Approximate values from a learned model for materials that may not exist (not simulated directly).

Crystal & Functional & Interfacial energy σ [J/m^2] \\
\hline
ZrRu$_2$/Si (111) contact & ML-r2SCAN meta-GGA & -0.44 \\
V$_3$Si/InAs (001) contact & ML-r2SCAN meta-GGA & 0.80 \\
Ta2Co on InGaP2(110) & ML-r2SCAN meta-GGA & 0.46 \\
Sc$_3$RuC$_4$/BeTe (001) contact & ML-r2SCAN meta-GGA & -0.12 \\
AuZn/GaAs (110) contact & ML-r2SCAN meta-GGA & 0.75 \\
Ru$_2$Si/CdSe (0001) contact & ML-r2SCAN meta-GGA & 1.25 \\
TaSi$_2$/AlGaN$_2$ (10$\bar{1}$0) contact & ML-r2SCAN meta-GGA & 2.01 \\
NiGe/GaP (110) contact & ML-r2SCAN meta-GGA & 1.12 \\
NbSi2 on diamond(111) & ML-r2SCAN meta-GGA & 3.59 \\
AuAl$_2$/GaAs (001) contact & ML-r2SCAN meta-GGA & 0.94 \\
PtIn$_2$/c-BN (001) contact & ML-r2SCAN meta-GGA & 5.07 \\
ScNi$_2$Ga/ZnSe (110) contact & ML-r2SCAN meta-GGA & -0.36 \\
Ti5Si3 on InGaP2(110) & ML-r2SCAN meta-GGA & 0.29 \\
MoN on GaAs(001) & ML-r2SCAN meta-GGA & -2.16 \\
SrVO3 on Ga2AsP(001) & ML-r2SCAN meta-GGA & -0.20 \\
Ti$_3$Rh$_5$/BeTe (001) contact & ML-r2SCAN meta-GGA & 1.07 \\
Pd$_2$B/Ge (111) contact & ML-r2SCAN meta-GGA & 0.19 \\
WB/Si (110) contact, with interfacial Y & ML-r2SCAN meta-GGA & 0.92 \\
ScH$_2$/ZnTe (001) contact & ML-r2SCAN meta-GGA & 0.08 \\
CoPt3 on GaN(10-10) & ML-r2SCAN meta-GGA & 1.68 \\
ScIr$_2$/GaAs (001) contact & ML-r2SCAN meta-GGA & 0.41 \\
CaSi on In2AsP(001) & ML-r2SCAN meta-GGA & -0.57 \\
ScCu on O-terminated diamond(111) & ML-r2SCAN meta-GGA & -6.88 \\
MoAl$_5$/InAlP$_2$ (001) contact & ML-r2SCAN meta-GGA & 0.92 \\
Pd3P on c-BN(110) & ML-r2SCAN meta-GGA & 3.70 \\
ScIn3 on H-terminated diamond(001) & ML-r2SCAN meta-GGA & 0.86 \\
Er$_3$Si$_5$/β-Ga$_2$O$_3$ (100) contact & ML-r2SCAN meta-GGA & -3.91 \\
Fe$_3$Si/Si (111) contact, with interfacial B & ML-r2SCAN meta-GGA & 1.72 \\
PtGe2 on ZnO(10-10) & ML-r2SCAN meta-GGA & 1.05 \\
Zr$_3$Ga$_2$/ZnS (110) contact & ML-r2SCAN meta-GGA & -0.47 \\
Sr/GaN (000$\bar{1}$) contact & ML-r2SCAN meta-GGA & 0.45 \\
ScAs on AlAs(001) & ML-r2SCAN meta-GGA & 1.06 \\